Machine-learning estimates, not calculations

Task: estimate the ML-r2SCAN+rVV10 result for a cubic Pd(111)/cubic Ir$_2$P(110) junction.
Answer: work of separation W$_{sep}$ 3.7 J/m²

Task: estimate the ML-r2SCAN+rVV10 result for a tetragonal TiAl$_3$(001)/rhombohedral Bi(0001) junction.
Answer: work of separation W$_{sep}$ 1.32 J/m²

Q: What does ML-r2SCAN+rVV10 give for an orthorhombic Ru$_5$Si$_3$(110)/tetragonal IrO$_2$(100) junction?
A: The work of separation W$_{sep}$ is 3.22 J/m².

Q: What does ML-r2SCAN+rVV10 give for a tetragonal In(101)/rhombohedral Th$_3$N$_4$(01$\bar{1}$5) junction (remark: this method failed a lab check: work of separation)?
A: The work of separation W$_{sep}$ is 0.85 J/m².

Task: estimate the ML-r2SCAN+rVV10 result for P-3m1 La2O2S(01-11) on R-3m NaYS2(10-14).
Answer: work of separation W$_{sep}$ 1.18 J/m²

Task: estimate the ML-r2SCAN+rVV10 result for a hexagonal WN(0001)/cubic AgBr(110) junction (remark: this method failed a lab check: work of separation).
Answer: work of separation W$_{sep}$ 1.65 J/m²

Q: What does ML-r2SCAN+rVV10 give for Rh(001) in contact with WO$_2$(111) (tugarinovite structure) (remark: this method has passed no lab check, and failed one on pairs that react)?
A: The work of separation W$_{sep}$ is 2.42 J/m².

Task: estimate the ML-r2SCAN+rVV10 result for a tetragonal Nb$_5$Si$_3$(100)/cubic V$_3$Sb(110) junction.
Answer: work of separation W$_{sep}$ 5.07 J/m²

Task: estimate the ML-r2SCAN+rVV10 result for a hexagonal Ta$_2$AlC(0001)/GaSe(0001) [P$\bar{6}$m2] junction (remark: this method failed a lab check: work of separation).
Answer: work of separation W$_{sep}$ 1.51 J/m²

Q: What does ML-r2SCAN+rVV10 give for a tetragonal Pd$_4$Se(100)/tetragonal CsAgO(110) junction (remark: this method failed a lab check: work of separation)?
A: The work of separation W$_{sep}$ is 1.12 J/m².

Q: What does ML-r2SCAN+rVV10 give for a tetragonal CrO$_2$(100)/cubic VN(100) junction?
A: The work of separation W$_{sep}$ is 2.38 J/m².

Task: estimate the ML-r2SCAN+rVV10 result for a trigonal Sb$_2$Te(0001)/hexagonal Ru(0001) junction.
Answer: work of separation W$_{sep}$ 2.1 J/m²

Task: estimate the ML-r2SCAN+rVV10 result for a cubic TiRe(100)/tetragonal HgCdTe$_2$(001) [zincblende (100)] junction (remark: this method failed a lab check: work of separation).
Answer: work of separation W$_{sep}$ 2.08 J/m²

Q: What does ML-r2SCAN+rVV10 give for NiAl(110) in contact with Si$_3$N$_4$(0001) (α-silicon nitride structure) (remark: this method failed its lab check)?
A: The work of separation W$_{sep}$ is 1.82 J/m².

Q: What does ML-r2SCAN+rVV10 give for a rhombohedral Ni$_3$Se$_2$(01$\bar{1}$2)/cubic Y$_2$C$_3$(110) junction?
A: The work of separation W$_{sep}$ is 2.11 J/m².

Task: estimate the ML-r2SCAN+rVV10 result for P4/mbm Nb3B2(110) on Pm-3n Nb3Ge(110).
Answer: work of separation W$_{sep}$ 5.44 J/m²

Q: What does ML-r2SCAN+rVV10 give for a tetragonal Ta$_5$Si$_3$(110)/tetragonal PdHg(101) junction?
A: The work of separation W$_{sep}$ is 3.21 J/m².

Task: estimate the ML-r2SCAN+rVV10 result for R-3 MgPdF6(11-20) on Pnma BiF3(010).
Answer: work of separation W$_{sep}$ 0.64 J/m²

Q: What does ML-r2SCAN+rVV10 give for a tetragonal In(110)/rhombohedral Y$_6$WO$_{12}$(11$\bar{2}$0) junction (remark: this method failed a lab check: work of separation)?
A: The work of separation W$_{sep}$ is 0.8 J/m².

Task: estimate the ML-r2SCAN+rVV10 result for a cubic V$_3$Sb(110)/orthorhombic W$_2$C(010) junction.
Answer: work of separation W$_{sep}$ 6.32 J/m²

Task: estimate the ML-r2SCAN+rVV10 result for a cubic La(100)/HfO$_2$(010) [Pbca] junction (remark: this method failed a lab check: work of separation).
Answer: work of separation W$_{sep}$ 2.56 J/m²

Q: What does ML-r2SCAN+rVV10 give for Fm-3m ScSb(100) on Pnma Sb2Se3(100) (remark: this method failed a lab check: work of separation)?
A: The work of separation W$_{sep}$ is 0.31 J/m².

Task: estimate the ML-r2SCAN+rVV10 result for P63/mcm Hf5Al3N(10-10) on Fm-3m Co2MnSi(110).
Answer: work of separation W$_{sep}$ 3.87 J/m²

Task: estimate the ML-r2SCAN+rVV10 result for a tetragonal FePd(001)/tetragonal Mo$_2$N(101) junction.
Answer: work of separation W$_{sep}$ 4.94 J/m²